Estimates from a network trained on simulations for materials that may not exist.

- Pb3CuPtO6 (space group R-3c, #167): ML-r2SCAN shifted to the HSE06 gap threshold energy for direct absorption of 1 per micrometer 2.37 eV
- ScZn2TaN4 (space group C2/m, #12): ML-r2SCAN+rVV10 volume per atom 11.3 Å³ per atom
- Sr5Yb8Zn4O21 (space group I4/m, #87): ML-r2SCAN meta-GGA phonon free energy at 200 K 36.6 meV/atom
- Sc2SeSO8 (space group P4/mcc, #124): ML-r2SCAN+U and HSE06 frequency of the strongest IR mode 888 cm⁻¹
- Cs4Pr3YBr16 (space group C2/c, #15): ML-r2SCAN+rVV10 electron effective mass along the c axis 5.1 m_0
- LaMgO (space group P-62m): ML-r2SCAN meta-GGA R(650 nm) 58.1 %
- Ni2RhCu3 (space group Cmmm, #65): ML-r2SCAN meta-GGA ε_1 at 633 nm -11.7
- MgMn2Cl6 (space group C2/m, #12): ML-r2SCAN+U+rVV10 E(next same-spin CB) − E(lowest CB) 0.12 eV
- LaAl (space group I4/mmm, #139): ML-r2SCAN meta-GGA rms band velocity at the Fermi level 4.77 ×10⁵ m/s
- Cs2U2MoO10 (space group P21/c): ML-r2SCAN meta-GGA energy separation between the two lowest conduction bands 0.00 eV
- Ca2CoAuRe4 (space group Amm2, #38): ML-r2SCAN meta-GGA second-order elastic constant C33 178 GPa
- BaMnAgP (space group P4/nmm, #129): ML-r2SCAN meta-GGA maximum sphere-projected spin moment 3.65 μB